crystal	symmetry	functional	high-frequency dielectric constant ε_∞
MoO7RuSeTl	P21, #4	ML-DFT-HSE06	4.8